Surrogate-model predictions

surrogate HSE06 gives a nearest-neighbor pair of germanium substituting for indium and gallium replacing an oxygen atom in bixbyite In2O3 in Ia-3 a binding energy (positive if they attract) (Ga_O(0) + Ge_In(+1) → Ga_O–Ge_In(+1)) of 1.15 eV. ML-estimated HSE06 gives B on Mg's site next to interstitial Be in periclase (MgO) an energy lowering upon pairing, B_Mg(+1) + Be_i(+2) → B_Mg–Be_i(+3) of 0.55 eV. ML-estimated HSE06 gives the Ta-on-B substitution adjacent to an extra H atom between lattice sites in bulk hexagonal BN a neutral-state association energy of 3.57 eV. estimated HSE06 predicts that B on Hf's site next to interstitial H in monoclinic HfO2 has a binding energy (positive if they attract) (B_Hf(-1) + H_i(+1) → B_Hf–H_i(0)) of 1.39 eV.